Crystal	Space group	Case	Theory	Remark	Result
BaGe6/4H-SiC(000-1) stack	-	-	ML-r2SCAN with HSE06 band edges	this method failed a lab check	hole injection barrier 0.80 eV
Ba2WI8	C2/m	-	ML-r2SCAN+U shifted to the HSE06 gap	-	static refractive index n(0) 2.29
orthorhombic ZnMgBaAs2	Cmc21, no. 36	(100) facet	ML-r2SCAN+rVV10	-	estimated band gap energy at the crystal face 0.90 eV
NbV2Cr4Mo9W8	Pmmm	-	ML-DFT (r2SCAN)	-	plasmonic quality factor −ε1/ε2 at 633 nm 0.02